Values estimated by a neural network for materials that may not exist (not first-principles results).

ML-r2SCAN+rVV10 run on Pd(001) on Mo-ended Mo3Si(001) (A15 structure) (remark: this method failed a lab check) finished: ideal work of separation = 4.5 J m-2
ML-PBEsol with spin–orbit coupling run on Ta2AlC (tantalum aluminum carbide) [P6_3/mmc] finished: bulk resistivity at room temperature = 15 μΩ cm
ML-r2SCAN with HSE06's shift run on a-Si0.93P0.07O2.035 (remark: a learned potential made the glass; this method failed a lab check) finished: estimated band gap energy by the Tauc method = 8.0 eV
ML-r2SCAN+rVV10 run on a-B26N16W58 (2.769 g/cc) (remark: a learned potential made the glass) finished: Young modulus = 386 GPa
ML-r2SCAN+U run on Mo4BO8 [P6_3/mmc] finished: estimated energy band gap = 1.6 eV
ML-r2SCAN run on I in Mo at 800 K finished: free energy of grain boundary segregation = -1.7 eV
ML-r2SCAN run on intermetallic Ti8In3Cu8Sn [P-3m1] finished: ωp = 1.9 eV
ML-r2SCAN run on amorphous SiO2/HfO2 with an oxide layer of Ra (remark: a learned potential made the glass; this method failed a lab check; the HfO2 is largely crystalline) finished: Vth shift = -1.12 V